Predictions of a model fitted to DFT for materials that may not exist (not simulated directly):

## F3 Tl1 Zn1 (C2/m, #12)
ML-r²SCAN+rVV10 results
electron density of states mass: 1.01 m_e

## F5 In1 Li1 Rb1 (C2/c, #15)
ML-r²SCAN+SOC results
valence spin splitting: 0.00 meV

## I4 La1 Rb1 (C2/c, #15)
ML-r²SCAN+rVV10 shifted to the HSE06 gap results
Abbe number: 17.8

## lithium zinc bromide (Li₂ZnBr₄) (P2₁/c, #14)
ML-r²SCAN+rVV10 shifted to the HSE06 gap results
onset of direct absorption at 1 per μm: 5.25 eV

## Ag2 Ca1 Sr2 (P4/mbm, #127)
ML-r2SCAN results
elastic constant (C33): 41 GPa

## Br1 Cl5 Cs2 Sn1 (I4mm, #107)
ML-HSE06 results
estimated least direct gap: 3.35 eV

## C2 Ga3 Sc7 (Cmmm, #65)
ML-r2SCAN results
Poisson ratio: 0.198

## Al5 In4 Mn1 (P4/mmm, #123)
ML-r2SCAN results
interband ε2 (3 eV): 12.2

## BaAg2SiSe3S (P1)
ML-r²SCAN+rVV10 results
formation energy with spin-orbit coupling: -0.96 eV/atom

## Ba1 Mn3 Nb2 O9 (C2/c, #15)
ML-r²SCAN+U and HSE06 results
electronic polarisability: 25.2 Å³ per formula unit

## Ca3 Ge7 Si2 (P2/m, #10)
ML-r2SCAN results
unscreened plasma energy of free electrons: 3.51 eV

## HfTiRu4Ge2 (R-3m)
ML-r²SCAN+SOC results
conduction spin splitting coefficient α: 0.0002 eV Å